Output of a DFT surrogate for known or invented materials (not calculations)

With ML-r2SCAN meta-GGA, we obtain for VCoSi on InGaAs2(001) an interfacial energy per unit area (γ_int) of 1.70 J/m².

Calculations on the ScB₂/InGaAs₂(110) metal-semiconductor junction with ML-r2SCAN meta-GGA yield an interfacial energy per unit area (γ_int) of 1.00 J/m².

Calculations on the ScB₁₂/In₂AsP(001) metal-semiconductor junction with ML-r2SCAN meta-GGA yield an interfacial energy per unit area (γ_int) of 1.41 J/m².

Calculations on Y5Sn3 on 3C-SiC(001) with ML-r2SCAN meta-GGA yield an interfacial energy per unit area (γ_int) of 1.68 J/m².

With ML-r2SCAN meta-GGA, we obtain for the W/4H-SiC(0001) metal-semiconductor junction an interfacial energy per unit area (γ_int) of 2.52 J/m².

Calculations on the TiCr₂/GaP(001) metal-semiconductor junction with ML-r2SCAN meta-GGA yield an interfacial energy per unit area (γ_int) of 0.02 J/m².

With ML-r2SCAN meta-GGA, we obtain for the V₃Ir/Si(110) metal-semiconductor junction, with segregated B an interfacial energy per unit area (γ_int) of 0.65 J/m².

With ML-r2SCAN meta-GGA, we obtain for the YRh₅/c-BN(110) metal-semiconductor junction an interfacial energy per unit area (γ_int) of 2.94 J/m².